A fitted model's guesses for known or invented materials.

[ML-r²SCAN] PrZn3P3 [P63/mmc]: electron effective mass along c = 0.94 m₀
[ML-r2SCAN+U] MgNiFeRuO6 [R3]: electron effective mass along c = 4.3 m₀
[ML-r²SCAN] AcSb5O12 [R-3m]: electron effective mass along c = 1.98 m₀
[ML-r2SCAN+rVV10] Cs3As2Cl9 [Pnma]: electron effective mass along c = 1.12 m₀
[ML-r2SCAN+rVV10] Cu3PdCl8 [C2/m]: electron effective mass along c = 12.7 m₀
[ML-r2SCAN+rVV10] BeCd4SiSe5S2 [P42/mmc]: electron effective mass along c = 0.214 m₀
[ML-r2SCAN+rVV10] Zn2MnZrSe5 [Cmc21]: electron effective mass along c = 2.16 m₀
[ML-r²SCAN] NaTaN2 [R-3m]: electron effective mass along c = 1.41 m₀
[ML-r²SCAN] NaTlCu2Cl2F6 [P2/m]: electron effective mass along c = 2.9 m₀
[ML-r²SCAN] Tl6Hf2O7 [Pmmn]: electron effective mass along c = 0.77 m₀
[ML-r2SCAN+rVV10] Rb5Cd2Hg3I6Br9 [P4/mmm]: electron effective mass along c = 0.34 m₀
[ML-r²SCAN] NaPuMoO4(SbO4) [I-4]: electron effective mass along c = 14.5 m₀
[ML-r2SCAN+U] Hf3W6Si10O35 [C2]: electron effective mass along c = 3.4 m₀
[ML-r2SCAN+U] K2PuBr2Cl4 [C2/m]: electron effective mass along c = 12.7 m₀
[ML-r²SCAN] CaTi(SeO4)3 [R3c]: electron effective mass along c = 4.7 m₀
[ML-r2SCAN+U] KSn2CoF11 [P4/mmm]: electron effective mass along c = 0.67 m₀
[ML-r²SCAN] LiBiGeO4 [Pnma]: electron effective mass along c = 0.90 m₀
[ML-r²SCAN] Sr2RhRuO6 [R-3]: electron effective mass along c = 1.13 m₀
[ML-r²SCAN] Li5In3Te6WSe4 [P2/c]: electron effective mass along c = 1.47 m₀
[ML-r²SCAN] Ca2CuInO3S [C2]: electron effective mass along c = 0.38 m₀
[ML-r²SCAN] Ba3Nb2O8 [R-3m]: electron effective mass along c = 0.71 m₀
[ML-r²SCAN] CsKTiF6 [P312]: electron effective mass along c = 39 m₀
[ML-r²SCAN] SrCdPH [P63mc]: electron effective mass along c = 0.66 m₀
[ML-r2SCAN+rVV10] RbAcSe2 [R-3m]: electron effective mass along c = 0.62 m₀